Machine-learning estimates, not calculations

According to ML-predicted r2SCAN+rVV10, LiF(001) (rock salt structure) with a Ga(010) overlayer (remark: this method failed a lab check: a work of adhesion's change between two substrates) has a work of separation of 0.23 J/m².